* Al3Ir on amorphous HfO2: ML-DFT (r2SCAN) (remark: a learned potential made the glass; this method failed a lab check) EWF 3.48 eV